Machine-learning estimates (not simulated directly).

With ML-r2SCAN+SOC, we obtain for CdCl3FK2 in Immm a conduction-band spin splitting Δc of 0 meV.
With ML-r2SCAN+SOC, we obtain for C2O6Ti in P6_3/mmc a conduction-band spin splitting Δc of 0 meV.
With ML-r2SCAN+SOC, we obtain for Al3TePtO8 in R3 a conduction-band spin splitting Δc of 12 meV.
With ML-r2SCAN+SOC, we obtain for Ba4O24Sr2Zr9 in C2 a conduction-band spin splitting Δc of 0 meV.